| Crystal | Symmetry | System | Functional | Remark | Result |
|---|---|---|---|---|---|
| (010) Zn3TeS2 surface | Fdd2, orthorhombic | from the bulk band edges | ML-r2SCAN | - | ionization energy 5.81 eV |
| Ba2CdBeSe4 | P2/m, monoclinic | - | ML-r2SCAN+rVV10 | - | hole effective mass 0.73 mₑ |
| amorphous Ni47As43P10 oxide | - | - | ML-r2SCAN with HSE06's shift | a learned potential made the glass; this method failed a lab check | estimated optical band gap Eg from the Tauc plot 4.42 eV |
| SrHf0.5Ti0.5O3/KTaO3 on SrSn0.5Ti0.5O3(001) | - | - | an ML model of a dielectric-dependent hybrid + spin-orbit coupling | this method failed a lab check | valence band lineup (first layer measured from the second layer) -0.05 eV |
| (01-12) ScRh3Al2 surface | P-3m1, trigonal | - | an ML model of the study of adsorption in HSE06 (starting from r2SCAN's structures) | - | HSE06 ΔE_ads(N) -0.45 eV |
| V3Se2Te2 | P1, triclinic | - | ML-r2SCAN | - | E_f -0.80 eV/atom |
| film of TiAlN2(110) [rock salt (100)] on tetragonal hafnium oxide (001) | - | - | ML-r2SCAN+rVV10 | this method failed a lab check | work of separation 1.68 J/m² |
| a-SiO2/(Sr,Rb)Ox/a-HfO2 (Sr:Rb = 50:50 in the interlayer) | - | - | ML-r2SCAN | a learned potential made the glass; this method failed a lab check; the HfO2 is largely crystalline | Vth shift -1.732 V |
| Ca(111) on Si-ended La2SiO5(010) (X1 oxyorthosilicate structure) | - | - | ML-r2SCAN+rVV10 with HSE06 band edges | - | Ec − EF at the interface 1.08 eV |
| Cs2Tl4O7 | P-31m, trigonal | V_Cs defect | ML-HSE06 | further charges may be stable | transition level ε(1+/0) measured from the VBM 0.50 eV |
| cobalt aluminide/cadmium selenide (10-10) | - | - | ML-r2SCAN | - | interface energy 1.16 J/m² |
| Hf6RuSb2 | P-62m | - | ML-r2SCAN | - | estimated band gap Eg 0.00 eV |